Calculated results with some random noise added

h-boron nitride, substitutional C impurity at the N site complexed with a substitutional C impurity at the N site (CN–CN) | approximate HSE06 hybrid DFT | transition level below conduction band (+1/0) 5.09 eV
α-alumina, substitutional Y impurity at the Al site complexed with a substitutional Y impurity at the Al site (YAl–YAl) | approximate HSE06 hybrid DFT | binding energy (positive if they attract) (Fermi level at the valence band's top) 0.23 eV
zinc-blende gallium phosphide, vacant P site complexed with a substitutional Si impurity at the Ga site (VP–SiGa) | approximate HSE06 hybrid DFT (remark: Si_Ga–v_P can rearrange into a lower defect) | transition level above valence band (0/-1) 1 eV
cubic scandium oxide, vacant O site complexed with a vacant O site (VO–VO) | approximate HSE06 hybrid DFT | transition level above valence band (+3/+2) 3.52 eV
Si2N2O in Cmc21, F on O's site next to a vacancy of Si | approximate HSE06 hybrid DFT (remark: F_O–v_Si(-3) may not be converged) | transition level above valence band (-2/-3) 3.78 eV
rock-salt magnesium oxide, diffusion of interstitial vanadium, q=+2, unpaired electrons: 3 | approximate r2SCAN meta-GGA (remark: In r2SCAN a form with the displaced host atom further from the guest, or the host further rearranged, lies up to 0.2 eV below the lowest compact form) | migration barrier (in all three dimensions) 1.21 eV
m-hafnium oxide, substitutional La impurity at the Hf site complexed with a substitutional C impurity at the O site (LaHf–CO) | approximate HSE06 hybrid DFT (remark: the host may rearrange around C_O–La_Hf(+5); C_O–La_Hf(+5) may not be converged) | transition level above valence band (+5/+3) 2.72 eV
ordered zinc-blende SiGe, diffusion of interstitial Ta, q=0, unpaired electrons: 1 | approximate r2SCAN meta-GGA (remark: If the spin changes on the way, to 3 unpaired electrons, the barrier in r2SCAN could be as low as 2.05 eV; If the spin changes on the way, to 3 unpaired electrons, the barrier in HSE06 could be as low as 2.01 eV) | migration barrier (in all three dimensions) 2.34 eV